Machine-learning estimates, not calculations

fcc Ni(100) on tetragonal Bi2OS2(001) was studied in surrogate r2SCAN+rVV10 (remark: this method failed a lab check: work of separation), where its interface separation energy equals 2.25 J/m².

Within surrogate r2SCAN+rVV10, cubic TaN(100) on tetragonal TmOI(001) (remark: this method failed a lab check: work of separation) is found to have an interface separation energy of 0.65 J/m².

Within surrogate r2SCAN+rVV10, Zn(0001)/W5Si3(101) (remark: this method has passed no lab check, and failed one on pairs that react) is found to have a work of interfacial separation per unit area of 2.65 J/m².

Within surrogate r2SCAN+rVV10, Au(111)/Nb-terminated Nb2AlC(0001) (remark: this method has passed no lab check, and failed one on pairs that react) is found to have a work of interfacial separation per unit area of 4.16 J/m².